According to ML-r2SCAN, quasi-harmonic to first order, Mg2MnPd5 (#55) has a r2SCAN-calculated average linear thermal expansivity at T = 300 K of 14 ppm/°C. According to ML-r2SCAN, quasi-harmonic to first order, Ca2YSi4 (Immm) has a r2SCAN-calculated average linear thermal expansivity at T = 300 K of 13 ppm/°C. At the ML-r2SCAN, quasi-harmonic to first order level, Nb2Ge (#62) shows a r2SCAN-calculated average linear thermal expansivity at T = 300 K of 7 ppm/°C. According to ML-DFT (r2SCAN), Na3V2O3Se4 (#173) has an orientation-averaged linear expansion coefficient α(300 K) of 22 ppm/°C.